Estimates from a network trained on simulations for possibly hypothetical materials (not simulated directly):

[an ML model of the study of adsorption in HSE06 (starting from r²SCAN's structures)] strontium copper oxide (SrCu₂O₄) in #69, (011) surface: E_ads of OH (HSE06) = 2.10 eV